Estimated by a model fitted to DFT

- monoclinic HfO2, P_O substitutional defect with Sn occupying one Hf site as its nearest neighbour: estimated HSE06 binding energy (positive if they attract) (P_O(+7) + Sn_Hf(0) → P_O–Sn_Hf(+7)) 0.09 eV
- alpha-Al2O3 (R-3c), F in place of one O atom paired with Te at an O site: ML-estimated HSE06 fixed-charge binding energy for F_O(+1) + Te_O(+1) → F_O–Te_O(+2) 0.08 eV
- 3C-SiC (F-43m), Be at a C site next to Ge substituting for C: ML-estimated HSE06 binding energy of the +2 complex 1.06 eV
- wurtzite GaN, K_Ga-N_i complex: ML-HSE06 reaction energy gain for K_Ga(-1) + N_i(+1) → K_Ga–N_i(0) 2.03 eV